Estimates, from a fitted model

For each compound: ML-estimated energy gap [electron-volts]; ML-estimated hardness [gigapascals]; ML-estimated heat of formation [eV/atom]; ML-estimated thermal conductivity [W m⁻¹ K⁻¹]; ML-estimated highest Raman-active frequency [cm^-1]
VLa2O4 = 1.7 8.0 -3.4 3.4 608
Ga3Na3SiSe8 = 2.8 2.18 -1.0 0.9 458
TiLa4S4O4 = 1.4 4.67 -3.1 1.5 580
Gd0.75Tb0.25NiO3 = 0.79 9.9 -2.5 3.5 614
HfRb2F4Br2 = 5.7 1.31 -3.1 1.2 526
Tl4SnP4S14 = 2.3 0.83 -0.45 0.69 611
Ga0.61Sb0.8Te0.39Cd0.2 = 0.73 2.81 -0.26 2.1 221
SmRbSiSe4 = 2.6 2.07 -1.4 0.8 416
PdO0.8Se0.2 = 0.62 4.59 -0.57 7.3 575
Cu0.82Ag0.18I = 2.9 0.74 -0.34 0.77 149
Cs2AgBiBr1.4I4.6 = 2.0 0.68 -1.0 0.28 157
TlVAg2S4 = 1.4 1.23 -0.48 0.47 471
Ag2Y4I3O6 = 3.4 3.20 -2.7 2.2 598
K0.24Ag2.76Yb2P3S12 [P21/c, monoclinic] = 1.9 1.99 -0.9 1.0 571
Sn0.96In0.04O2 [P42/mnm, tetragonal] = 3.8 12.1 -2.0 69 785
Ge0.8Si0.2Te = 0.70 1.40 -0.20 1.3 246
Cd0.21Hg0.79Se = 0.49 0.479 -0.31 0.9 186
Co0.96Mg0.04Cl2 = 3.8 1.47 -1.1 2.8 350
Nb2SrPb3O9 [Pm-3m, cubic] = 3.2 4.61 -2.3 1.3 786
PdBr1.94Cl0.06 [Pnma, orthorhombic] = 1.8 0.92 -0.46 2.4 285
In0.3Al1.7CdTe4 = 2.1 1.96 -0.56 1.3 327
Bi13Li9S24 = 0.78 1.16 -0.67 0.9 303
Y2Ba3O6 = 4.5 5.3 -3.4 1.6 573
Ba4Cd0.2Se5Zn0.8 = 2.8 1.94 -2.0 1.0 190